Estimates, from a fitted model

For each compound: ML-estimated lattice constant a [Å]; ML-estimated volume per atom [Å³ per atom]; ML-estimated formation enthalpy [eV/at.]
Re₀.₉₅Mo₀.₀₅ (P6₃/mmc) is 3.036 14.71 -0.03
YbScN₆ (Pm-3m) is 5.677 12.98 -0.49
Lu₂In₈Rh (P4/mmm) is 4.501 22.7 -0.45
P₃Pt (Im-3) is 7.83 16.61 -0.57
NaZnAgS2 (P-3m1) is 4.126 20.2 -0.8
PbTi₀.₇Sn₀.₃O₃ (P4mm) is 4.014 13.16 -2.2
Na₂HgGeSe₄ (I-42m) is 7.51 25.2 -0.71
SrAg₁.₄₅Ge₂.₅₅ (I4/mmm) is 4.830 21.7 -0.33
Cd2F (Pn-3m) is 4.598 18.09 -1.0
LuMnNO (P4/nmm) is 3.497 12.54 -2.1
Cu0.297Li0.0589Ag0.6771Al1.011Se1.956 (I-42d) is 5.971 23.2 -0.76
Ni₄₄Pb₆Ge₃₂Al₁₈ (Pm-3m) is 5.516 14.08 -0.36
PbSn0.11Ti0.89O3 (P4mm) is 3.871 12.94 -2.4
Mo₀.₇₈W₀.₂₂ (Im-3m) is 3.467 15.57 -0.03
K₃YbGe₂O₇ (P6₃/mcm) is 8.13 15.86 -2.4
Ga₁₂S (I4/mmm) is 8.83 18.91 -0.14